{"compound": "Na8GaSb8Ir7Pd8", "space_group": "P4mm", "system": "(105) surface", "method": "ML-PBEsol", "work function [eV]": 3.86}
{"compound": "Gd2Ge2O7 (gadolinium pyrogermanate)", "space_group": "P21/c, monoclinic", "method": "ML-r²SCAN and HSE06", "static dielectric constant ε_0": 11.6}
{"compound": "HoBa2SbO6", "space_group": "Fm-3m, cubic", "method": "ML-r2SCAN", "ε_∞": 3.97}
{"compound": "Ta5ZrC4", "space_group": "Immm, orthorhombic", "method": "ML-r2SCAN", "ΔH_f [eV per atom]": -0.70}